These calculated values have been blurred a little, so none is exact.

The approximate DFT-HSE06 change in the band offsets of InAs relative to GaSb for Sc in place of Ga at the interface of InAs on GaSb(001) (1.33×10¹⁴ per cm²) is about -0.04 eV.
Modelling Re on diamond(110) (remark: this method failed its lab check) with approximate r2SCAN with HSE06 band edges, one finds that the electron Schottky barrier is about 4.35 eV.
Next is As_Si-H_i in quartz (SiO2) (P3_221), where approximate DFT-HSE06 puts the metastable charge-state transition level (+/0) referenced to the VBM at 2.3 eV.
Question: For Be_Si-Ge_Si in 4H-SiC, what is the complex binding energy (positive = bound) for neutral pair from neutral constituents in approximate DFT-HSE06? Answer: about 0.1 eV.
For a system consisting of TiH2(101) on Ca4Bi2O(001) (remark: this method failed a lab check: a barrier's change between two metals on one substrate), the approximate r2SCAN+rVV10 with HSE06 band edges hole Schottky barrier is 0.37 eV.
Note on the In_Si defect coordinated to 1 Ti and 4 Si at site 4 in plane 2 of Si/a-Ti0.50Si0.50 junction sample 19: shift in the Schottky barrier for electrons with approximate r2SCAN (VASP, relaxed, spin orbit: False) is about 0.51 eV.
When F-43m ZnSe(100) on P42/nmc ZrO2(001) is treated with approximate r2SCAN+rVV10 with HSE06 band edges, the conduction band step from ZrO2 to ZnSe is about 0.6 eV.
With approximate DFT-HSE06, the metastable charge-state transition level (2−/3−) referenced to the VBM for P_Si-V_Zr in zircon-type ZrSiO4 (remark: P_Si–v_Zr can rearrange into a lower defect) is about 1.79 eV.
